Formula, Symmetry, Theory, Compression modulus [GPa]
Ta3As2H4C2, P-6m2, ML-r2SCAN+rVV10, 113
La2CuAu, P21/m, ML-DFT-r2SCAN, 59
Te3GaMo3SbO16, "Pm, monoclinic", ML-DFT-r2SCAN, 42.2
In5W8O20, "P21/c, monoclinic", ML-DFT-r2SCAN, 82
Y2Th3Pa3As8, "Amm2, orthorhombic", ML-DFT-r2SCAN, 102
PbCuP2O7, "P21/c, monoclinic", ML-DFT-r2SCAN, 69
Pr10Tl6Zn6PAu, "I4mm, tetragonal", ML-DFT-r2SCAN, 60
LaY2Zr3C4N2, "P4mm, tetragonal", ML-r2SCAN+rVV10, 176